Estimates for ideal, clean interfaces

compound	functional	remark	result
P6/mmm TaB2(10-11) on Pmmn Cu3Sn(001)	ML-r2SCAN+rVV10	-	work per unit area to separate the interface into two free surfaces 2.01 J/m2
Ta₂AlC (0001)/ScSi (001) interface	ML-r2SCAN+rVV10	-	work per unit area to separate the interface into two free surfaces 3.69 J/m2
Ce (001)/TiB (210) (FeB type)	ML-r2SCAN+rVV10	this method has passed no lab check, and failed one on pairs that react	reversible work per unit area to separate the interface into two free surfaces 3 J/m2
Zr (0001)/O-terminated PtCoO₂ (0001) (delafossite type)	ML-r2SCAN+rVV10	this method has passed no lab check, and failed one on pairs that react	reversible work per unit area to separate the interface into two free surfaces 5.87 J/m2
V₃S (110)/Ta₄N₅ (001) interface	ML-r2SCAN+rVV10	-	work per unit area to separate the interface into two free surfaces 2.6 J/m2
CaTi₂O₄ (021)/hexagonal Co (0001) interface	ML-r2SCAN+rVV10	-	work per unit area to separate the interface into two free surfaces 3.48 J/m2
YB₄ (001)/Zr₃GeO₈ (001) interface	ML-r2SCAN+rVV10	this method failed a lab check: work of separation	work per unit area to separate the interface into two free surfaces 3.42 J/m2
TmTl (110)/Er (101̄1) interface	ML-r2SCAN+rVV10	-	work per unit area to separate the interface into two free surfaces 2.14 J/m2
Na (110)/Al₄C₃ (0001) interface	ML-r2SCAN+rVV10	this method failed a lab check: work of separation	work per unit area to separate the interface into two free surfaces 0.56 J/m2
P4/nmm InBi(001) on Fm-3m Ac(111)	ML-r2SCAN+rVV10	-	work per unit area to separate the interface into two free surfaces 1.52 J/m2
Pnnm InS(101) on F-43m CdS(110)	ML-r2SCAN+rVV10	-	work per unit area to separate the interface into two free surfaces 0.52 J/m2
I41md NbP(001) on Pmn21 Cu2CdSiSe4(010)	ML-r2SCAN+rVV10	this method failed a lab check: work of separation	work per unit area to separate the interface into two free surfaces 2.24 J/m2